| crystal | space group | functional | remark | top zone-centre optical mode [cm^-1] |
|---|---|---|---|---|
| Li3Sr3ScP4 | P42/m | ML-r²SCAN+rVV10 | without LO-TO splitting | 434 |
| F6 K1 Tl1 Zn1 | P$\bar{3}$1c | ML-r²SCAN | without LO-TO splitting | 465 |
| Cs5 Pb8 Tl1 | R$\bar{3}$m | ML-r²SCAN | without LO-TO splitting | 143 |
| In1 O4 Rb1 Sc1 Tl1 | P$\bar{1}$ | ML-B3LYP | without LO-TO splitting | 663 |
| Ag1 Ga2 Sb1 Te2 | I$\bar{4}$m2 | ML-r²SCAN+rVV10 | without LO-TO splitting | 222 |
| TlGdMo2O8 | P4/nnc | ML-r²SCAN | without LO-TO splitting | 940 |
| Ba1 Gd2 Te4 | P$\bar{1}$ | ML-r²SCAN | without LO-TO splitting | 148 |
| Ba2 P3 Pa1 | C2/m | ML-r²SCAN | without LO-TO splitting | 286 |
| As1 Bi1 Cr1 O6 | P$\bar{1}$ | ML-r²SCAN+U | without LO-TO splitting | 760 |
| As2 In1 Li1 S7 | P2$_1$ | ML-HSE06 | without LO-TO splitting | 464 |
| Ba1 O8 Te1 Ti2 | C2/m | ML-r²SCAN | without LO-TO splitting | 867 |
| Cr1 F6 Tl1 | P$\bar{3}$ | ML-r²SCAN+U | without LO-TO splitting | 604 |
| Bi2 Cu2 Ni1 Pd1 S6 | P$\bar{1}$ | ML-r²SCAN | without LO-TO splitting | 351 |
| Bi4 Cs8 O13 Tl1 V1 | P$\bar{3}$1c | ML-r²SCAN+rVV10 | without LO-TO splitting | 729 |
| Co2 Fe1 O6 Ta1 | R3 | ML-r²SCAN+U | without LO-TO splitting | 763 |
| Rb2SrBeH6 | Cmc21 | ML-r²SCAN | without LO-TO splitting | 1635 |
| Na6MnBr8 | Fm-3m | ML-r²SCAN+U | without LO-TO splitting | 200 |
| Co1 Cr6 P5 Y1 Zr1 | P$\bar{6}$m2 | ML-r²SCAN+rVV10 | without LO-TO splitting | 416 |
| F5 Mo1 | C2/c | ML-r²SCAN+U+rVV10 | without LO-TO splitting | 769 |
| As4 Ba3 In2 | C2/m | ML-r²SCAN+rVV10 | without LO-TO splitting | 211 |
| HoBS3 | Pna21 | ML-r²SCAN | without LO-TO splitting | 874 |
| RaSn4O5 | P4/n | ML-HSEsol | without LO-TO splitting | 641 |
| Ge3 Hf4 Si1 | P2$_1$/m | ML-r²SCAN | without LO-TO splitting | 344 |
| Cu7PS6 | P213 | ML-HSEsol | without LO-TO splitting | 533 |
| S1 Te2 Tl2 | I4$_1$md | ML-r²SCAN+rVV10 | without LO-TO splitting | 331 |
| Al3 B1 O9 Te1 | P6$_3$ | ML-r²SCAN | without LO-TO splitting | 1278 |
| Lu2 O9 Sn3 Zr1 | P31m | ML-r²SCAN | without LO-TO splitting | 702 |
| KSc2SbAsS9 | P-1 | ML-r²SCAN+rVV10 | without LO-TO splitting | 440 |
| Al3 O12 Sc5 | P2/m | ML-HSE06+D3 | without LO-TO splitting | 867 |
| PoGe8Te3F32 | P63/mmc | ML-r²SCAN+rVV10 | without LO-TO splitting | 764 |
| Nb1 P2 S6 V1 | P1 | ML-r²SCAN | without LO-TO splitting | 557 |
| In1 Mo1 Na3 O6 | P2$_1$/c | ML-r²SCAN | without LO-TO splitting | 788 |